Estimated by a model fitted to DFT

TaC, F on interstitial sites, rock-salt / surrogate r2SCAN / migration energy 1.35 eV
tetragonal SrTiO3, nearest-neighbour configuration of Si at a site normally held by Sr and Sb substituting for Ti / ML-estimated HSE06 (remark: shallow levels aren't counted) / +1/0 level, VBM-referenced 3.28 eV
Si2N2O, Mn in interstitial configuration carrying total charge +1, orthorhombic / estimated HSE06 / migration energy 0.36 eV
monoclinic ZrO2 in P21/c, empty O lattice site with As occupying one Zr site as its nearest neighbour / ML-predicted HSE06 / binding energy with the Fermi level at the host's own trapped hole's level 0.38 eV
zinc-blende GaAs in F-43m, nearest-neighbor pair of gallium in place of one arsenic atom and substitutional chlorine on the arsenic sublattice / ML-predicted HSE06 (remark: shallow levels aren't counted) / +1/0 ionization level above the VBM 0.24 eV
rutile TiO2, Ga_Ti substitutional defect in the first coordination shell of the Cu interstitial / ML-estimated HSE06 / binding energy (positive if they attract) (Fermi level at the host's own trapped hole's level) 0.36 eV
rutile GeO2, extra, interstitial Li atom beside As on the O site / ML-estimated HSE06 / binding energy with pair and constituents neutral 2.11 eV
zinc-blende InP, Ag in place of one In atom paired with As replacing an In atom / ML-HSE06 (remark: shallow levels aren't counted) / transition level below conduction band (+1/0) 1.23 eV
monoclinic HfO2 in P21/c, Mg occupying one Hf site with an extra Na atom between lattice sites as its nearest neighbour / ML-HSE06 / binding energy for Mg_Hf(0) + Na_i(+1) → Mg_Hf–Na_i(+1) 0.57 eV
ceria (CeO2) in Fm-3m, Si_Ce-Ta_Ce pair / surrogate HSE06 / neutral complex dissociation energy 0.34 eV
wurtzite AlN, Se on N's site next to interstitial N / surrogate HSE06 (remark: shallow levels aren't counted) / distance of the +2/0 level below the conduction band 3.85 eV
rock-salt MgO, As_O-H_i complex / ML-estimated HSE06 (remark: shallow levels aren't counted) / thermodynamic +4/+3 level above the valence band 0.66 eV
bulk 2H-MoS2, Ni interstitial [+2] / estimated r2SCAN / activation energy for migration 1.09 eV
SnO in P4/nmm, S on the O site paired with a O vacancy [0], tetragonal / ML-estimated r2SCAN / kinetic barrier to long-range diffusion 1.97 eV
4H-SiC in P63mc, B at a C site paired with a F atom occupying a C site / ML-HSE06 / binding energy (positive if they attract) (B_C(-1) + F_C(+1) → B_C–F_C(0)) 1 eV
β-Ga2O3, nearest-neighbour pair of the F_i defect and Sc at a site normally held by Ga / ML-HSE06 / equilibrium binding energy at the conduction band's bottom 0.59 eV
rutile SnO2, Nb-on-Sn substitution adjacent to Mn at a site normally held by Sn / ML-predicted HSE06 / binding energy (positive if they attract) (Mn_Sn(0) + Nb_Sn(+1) → Mn_Sn–Nb_Sn(+1)) 0.24 eV
cuprite Cu2O, Hf replacing a Cu atom paired with substitutional Na on the Cu sublattice / ML-estimated HSE06 (remark: shallow levels aren't counted) / ε(0/-1) − E_V 2.01 eV
alpha-Al2O3 in R-3c, one Zn atom in place of a host Al atom as a nearest neighbour of the S-on-O substitution / ML-predicted HSE06 (remark: shallow levels aren't counted) / transition level above valence band (+5/+3) 0.23 eV
alpha-Ge, single Si atom replacing Ge and In substituting for Ge side by side / ML-estimated HSE06 / charge-neutral pair binding energy 0 eV
wurtzite GaN, Mn on Ga's site next to Se on N's site / estimated HSE06 / complex binding energy for total charge +1 0.56 eV
BeO in P63mc, diffusing Pd interstitials in charge state 0, wurtzite / estimated r2SCAN / migration barrier 0.77 eV
zinc-blende SiGe, complex of the F_i defect and the Sr-on-Ge substitution at nearest-neighbour separation, an ordered alloy / surrogate HSE06 (remark: shallow levels aren't counted) / distance of the +1/-1 level below the conduction band 0.66 eV
zinc-blende GaSb, Nb on the Ga site paired with a Ga vacancy in the -1 charge state / estimated r2SCAN / activation energy for migration 1.92 eV